Estimates, from a fitted model

Columns: ML-estimated characteristic Debye temperature [K]; ML-estimated thermal conductivity [W/(cm K)]; ML-estimated volume per atom [Å³]
SrAg2SnSe4 = 164, 0.00494, 26.5
Be13Sr intermetallic = 941, 0.417, 10.37
ZrNiPt2 intermetallic = 338, 0.125, 14.98
Sr2CuTe0.65W0.35O6 = 398, 0.0225, 12.48
RbZrAgO3 = 280, 0.0156, 17.09
potassium aluminum thallium hydride (KAlTl2H6) = 185, 0.0164, 16.64
praseodymium manganese silicide (PrMn9Si4) = 476, 0.052, 13.84
CrCuBi = 198, 0.109, 19.08
Mn5Si8 = 731, 0.074, 12.06
LuRuBi = 209, 0.0357, 22.0
PrMo2O9 = 300, 0.0185, 15.53
Ti2Rh intermetallic = 362, 0.222, 15.39
V0.9Nb0.1 intermetallic = 357, 0.192, 14.27
HfCr4Pt8 intermetallic = 316, 0.126, 14.85
Ni4Ge2.8Sb9.2 = 249, 0.183, 21.6
lanthanum cobalt silver arsenide (La3Co2Ag3As7) = 271, 0.070, 20.4